A fitted model's guesses for real and hypothetical materials (not simulated directly).

amorphous Si0.87Al0.13O1.41N0.35 by ML-r²SCAN (remark: a learned potential made the glass) => zero-frequency dielectric constant 5.02
Cd2Ge2As3P in C2, interstitial H by ML-r2SCAN+rVV10 with HSE06 band edges (remark: further charges may be stable) => (1+/0) donor level above the valence band 0.76 eV
ZnxCd1−xSe (x = 0.875)/ZnSe heterostructure grown on GaSb(001) by ML-HSE06+SOC (remark: this method failed a lab check) => band offset CBM(ZnSe) − CBM(Zn0.875Cd0.125Se) 0.09 eV
hexagonal GaZnSc in No. 186 by ML-r²SCAN => Drude plasma energy ħΩ_p 2.59 eV